Estimated by a model fitted to DFT

{"compound": "zinc-blende GaAs", "space_group": "F-43m, No. 216", "system": "missing gallium atom next to niobium incorporated on the gallium sublattice", "method": "surrogate HSE06", "remark": "shallow levels aren't counted", "trap level E_t − E_v (+/0) [eV]": 0.13}
{"compound": "monoclinic ZrO2", "space_group": "P21/c", "system": "Ba on Zr's site next to interstitial N", "method": "ML-estimated HSE06", "remark": "shallow levels aren't counted", "trap level E_t − E_v (3-/4-) [eV]": 4.18}
{"compound": "Si-I", "system": "bromine substitutional next to a barium substitutional", "method": "ML-HSE06", "remark": "shallow levels aren't counted", "trap level E_t − E_v (+/0) [eV]": 1}
{"compound": "ZB InP", "system": "interstitial carbon atom next to a phosphorus-on-indium antisite defect", "method": "surrogate HSE06", "remark": "shallow levels aren't counted", "trap level E_t − E_v (2+/+) [eV]": 0.47}
{"compound": "4H-SiC", "space_group": "P63mc", "system": "Re on C's site next to interstitial Cl", "method": "ML-predicted HSE06", "remark": "shallow levels aren't counted", "trap level E_t − E_v (+/0) [eV]": 2.12}
{"compound": "hexagonal GaN", "system": "titanium incorporated on the gallium sublattice next to fluorine incorporated on the nitrogen sublattice", "method": "ML-predicted HSE06", "remark": "shallow levels aren't counted", "trap level E_t − E_v (+/0) [eV]": 2.78}
{"compound": "fluorite CaF2", "system": "oxygen incorporated on the fluorine sublattice next to chlorine incorporated on the fluorine sublattice", "method": "surrogate HSE06", "remark": "shallow levels aren't counted", "trap level E_t − E_v (0/-) [eV]": 4.48}
{"compound": "c-BN", "system": "zinc incorporated on the boron sublattice next to hafnium incorporated on the boron sublattice", "method": "surrogate HSE06", "remark": "shallow levels aren't counted", "trap level E_t − E_v (0/-) [eV]": 5.5}